* Al4ZnP7Ir3Se4 (P21/c): ML-r2SCAN estimated direct band gap deformation potential ∂Eg,dir/∂ln V -0.51 eV
* Cd2OS (Cm): ML-r2SCAN largest phonon DOS gap 61 cm⁻¹
* Ca2BiTe6As2 (R3m): ML-r2SCAN+rVV10 reflectivity (633 nm) 51.8 %
* Ra2TiO4 (P21/c, #14): ML-r2SCANh estimated smallest direct band-gap energy Eg,dir 5.48 eV